Estimates, from a fitted model

For each compound: ML-estimated shear modulus [GPa]; ML-estimated energy of formation [eV/atom]; ML-estimated melting temperature T_m [K]; ML-estimated bulk modulus [GPa]; ML-estimated mean atomic volume [Å³]
NbHfV | 34.2 -0.06 1864 129 18.29
CsCeMo₂O₈ | 21.3 -2.6 1467 44.8 17.48
LiTi | 18.2 0.07 938 40.5 18.55
Ge2Ta2S6 | 25.3 -0.8 1220 39.9 20.5
TaNbGa₂Se₈ | 19.5 -0.79 1226 32.3 24.4
La₀.₈₃Ba₀.₁₇Cu₆ | 30.9 -0.08 1211 89 15.70
Hf₃Se | 53 -0.74 2148 124 20.5
Hf₀.₂Ti₀.₈C₀.₉₆₁ | 186 -1.0 3366 239 11.03